These calculated values have been blurred a little, so none is exact

According to approximate HSE06, the Mg_Zn-V_In pair in InGaZnO4 (P2/m) (an ordered alloy) (remark: the host may rearrange around Mg_Zn–v_In(0); Mg_Zn–v_In can rearrange into a lower defect; the host may rearrange around v_In(0)) has a neutral binding energy of -0.73 eV.
According to approximate HSE06, the 1NN complex of substitutional Al on the Y site with the Al_Y substitutional defect in bixbyite Y2O3 (remark: the host may rearrange around Al_Y–Al_Y(+2)) has an energy lowering upon pairing, Al_Y(+1) + Al_Y(+1) → Al_Y–Al_Y(+2) of 0.11 eV.
At the approximate HSE06 level, C on N's site next to a vacancy of Al in w-AlN (remark: C_N–v_Al can rearrange into a lower defect; v_Al can rearrange into a lower defect) shows a binding energy (attraction positive) for C_N(-1) + v_Al(-2) → C_N–v_Al(-3) of 0.1 eV.
According to approximate HSE06, the nearest-neighbour pair of Ta at a site normally held by Hf and N on the O sublattice in polar orthorhombic HfO2 (Pca21) has a pair binding energy at total charge +3 of 0.05 eV.
According to approximate HSE06, Al in place of one Si atom next to substitutional N on the O sublattice in HfSiO4 (I41/amd) has an energy gain upon Al_Si(-1) + N_O(-1) → Al_Si–N_O(-2) of -1.04 eV.
According to approximate HSE06, the first-neighbour pair formed by Si occupying one Zn site and one Ga atom in place of a host Zn atom in wurtzite ZnO has a binding energy of the pair in charge state +3 of -0.64 eV.
According to approximate HSE06, C at a site normally held by Al directly beside C at a site normally held by O in alpha-Al2O3 (remark: a level of C_Al–C_O may be missing) has a binding energy (positive if they attract) (C_Al(+1) + C_O(-1) → C_Al–C_O(0)) of 4.12 eV.
At the approximate HSE06 level, a complex of one Si atom in place of a host As atom and a vacancy left by a missing B atom at nearest-neighbour separation in c-BAs shows a complex binding energy for total charge -1 of 0.1 eV.
At the approximate HSE06 level, B on Si's site next to P on Si's site in 4H-SiC shows a stabilization energy of the pair in B_Si(-1) + P_Si(+1) → B_Si–P_Si(0) of 0.5 eV.
At the approximate HSE06 level, one H atom in an interstitial position and a single O vacancy on neighbouring sites in monoclinic ZrO2 shows a binding energy (positive if they attract) (v_O(-1) + H_i(-1) → v_O–H_i(-2)) of 0.47 eV.
According to approximate HSE06, the nearest-neighbour pair of substitutional B on the Ge site and interstitial H in SiGe, ordered as zinc blende (the real alloy is random) has a binding energy when E_F lies at mid-gap of 0.78 eV.
According to approximate HSE06, a complex of a single Ga atom replacing Cd and one As atom in place of a host Te atom at nearest-neighbour separation in zinc-blende CdTe has a binding energy associated with As_Te(-1) + Ga_Cd(+1) → As_Te–Ga_Cd(0) of 0.79 eV.
According to approximate HSE06, the 1NN complex of the P-on-N substitution with the Sc_Ga substitutional defect in α-GaN has a defect-pair binding energy for P_N(+1) + Sc_Ga(0) → P_N–Sc_Ga(+1) of -0.09 eV.
At the approximate HSE06 level, the F_O-Hf_Ge pair in alpha-quartz GeO2 (P3121) shows a binding energy of the +1 complex of 0.29 eV.
According to approximate HSE06, a complex of an As_Si substitution and a vacancy on the oxygen site in α-quartz SiO2 has an equilibrium binding energy at the conduction band's bottom of 1.03 eV.
At the approximate HSE06 level, Ga on Ti's site next to Mg on Ti's site in rutile TiO2 (P42/mnm) (remark: sensitive to the host's soft mode; Ga_Ti–Mg_Ti(0) may not be converged) shows an association energy for Ga_Ti(0) + Mg_Ti(0) → Ga_Ti–Mg_Ti(0) of 0.06 eV.